Surrogate-model predictions

Task: estimate the ML-r²SCAN+rVV10 result for hexagonal Si₃N₄ (101̄0)/orthorhombic CuSbS₂ (001).
Answer: work of separation 1.19 J/m²

Task: estimate the ML-r²SCAN+rVV10 result for face-centered cubic Pt (110)/orthorhombic AgCuS (001) (remark: this method failed a lab check: work of separation).
Answer: work of separation 2.8 J/m²

Task: estimate the ML-r²SCAN+rVV10 result for orthorhombic CoGe₂ (111)/tetragonal Sn (100).
Answer: work of separation 1.38 J/m²

Task: estimate the ML-r²SCAN+rVV10 result for B2 TbZn (110)/tetragonal Hf₃Te₂ (001).
Answer: work of separation 1.21 J/m²

Q: What does ML-r²SCAN+rVV10 give for β-Ta₂N (0001)/matlockite-type CaHBr (001) (remark: this method failed a lab check: work of separation)?
A: The work of separation is 0.25 J/m².

Q: What does ML-r²SCAN+rVV10 give for tetragonal Sr₂TiO₄ (001)/cubic KCl (100)?
A: The work of separation is 0.34 J/m².

Q: What does ML-r²SCAN+rVV10 give for AlB2-type ThNi₂ (101̄0)/β-Zr₂N₂S (0001) (remark: this method failed a lab check: work of separation)?
A: The work of separation is 2.48 J/m².

Q: What does ML-r²SCAN+rVV10 give for orthorhombic CrB (111)/rhombohedral CdCN₂ (011̄2) (remark: this method failed a lab check: work of separation)?
A: The work of separation is 0.96 J/m².

Task: estimate the ML-r²SCAN+rVV10 result for P-6m2 ZrTe(10-10) on Pna21 BiInO3(110) (remark: this method failed a lab check: work of separation).
Answer: work of separation 0.41 J/m²

Task: estimate the ML-r²SCAN+rVV10 result for rhombohedral PdCoO₂ (011̄2)/trigonal Ac₂O₃ (011̄1) (remark: this method failed a lab check: work of separation).
Answer: work of separation 1.7 J/m²

Task: estimate the ML-r²SCAN+rVV10 result for monoclinic Nb₆C₅ (111̄)/face-centered cubic Pb (111).
Answer: work of separation 2.07 J/m²

Task: estimate the ML-r²SCAN+rVV10 result for Fd-3m ZrMo2(100) on Pa-3 FeS2(100) (remark: this method failed a lab check: work of separation).
Answer: work of separation 3.87 J/m²